Machine-learning estimates, not calculations

I-42d ZnGeAs2(110) on R-3 CaSnO3(10-14); ML-r2SCAN+rVV10; work of separation 1.17 J/m2
P63mc MgTe(10-10) on R-3m AgScO2(01-12); ML-r2SCAN+rVV10; work of separation 0.66 J/m2
hexagonal La(0001)/Zr2Se(110); ML-r2SCAN+rVV10; work of separation 2.2 J/m2
Pt3Te4(0001)/BAs(111)A; ML-r2SCAN+rVV10 (remark: this method failed a lab check: work of separation); work of separation 0.43 J/m2
Ti5Si4(001)/TaTe4(100); ML-r2SCAN+rVV10; work of separation 1.86 J/m2
Cu(111)/hexagonal Co(10-11); ML-r2SCAN+rVV10; work of separation 4 J/m2
Ta2Te3(20-1)/CrO2(101); ML-r2SCAN+rVV10; work of separation 0.59 J/m2
LuS(100)/CuScO2(11-20); ML-r2SCAN+rVV10 (remark: this method failed a lab check: work of separation); work of separation 1.06 J/m2
Pd3Sn(100)/Ni3Si(100); ML-r2SCAN+rVV10; work of separation 4.31 J/m2
Sn(110)/PtSn(10-10); ML-r2SCAN+rVV10; work of separation 1.44 J/m2
Pd4Se(001)/CaZnF4(001); ML-r2SCAN+rVV10 (remark: this method failed a lab check: work of separation); work of separation 0.67 J/m2
SrCaSi(001)/NdNbO4(22-1); ML-r2SCAN+rVV10; work of separation 1.31 J/m2
YSi(001)/SrF2(110); ML-r2SCAN+rVV10 (remark: this method failed a lab check: work of separation); work of separation 0.92 J/m2
LaSe(100)/Na(100); ML-r2SCAN+rVV10; work of separation 0.48 J/m2
P4/nmm SnO(001) on Fm-3m CeO2(111); ML-r2SCAN+rVV10; work of separation 0.33 J/m2
Sc5Ge3(10-10)/Bi2O2Te(103); ML-r2SCAN+rVV10 (remark: this method failed a lab check: work of separation); work of separation 2.97 J/m2
VRh3(110)/TiNiSn(110); ML-r2SCAN+rVV10 (remark: this method failed a lab check: work of separation); work of separation 4.05 J/m2
RuAl(100)/CuSbS2(001); ML-r2SCAN+rVV10 (remark: this method failed a lab check: work of separation); work of separation 3.53 J/m2
YPd3(111)/BaAgSb(0001); ML-r2SCAN+rVV10 (remark: this method failed a lab check: work of separation); work of separation 0.85 J/m2
LaSb(100)/Zr(0001); ML-r2SCAN+rVV10; work of separation 1.98 J/m2
Nb3Ge(100)/Ag(110); ML-r2SCAN+rVV10; work of separation 2.78 J/m2
YCu5(10-10)/Zr5Te4(110); ML-r2SCAN+rVV10; work of separation 1.61 J/m2
TaB2(10-11)/ZrB12(110); ML-r2SCAN+rVV10; work of separation 2.97 J/m2
BaF2(110)/Sr2In2O5(100); ML-r2SCAN+rVV10; work of separation 1.43 J/m2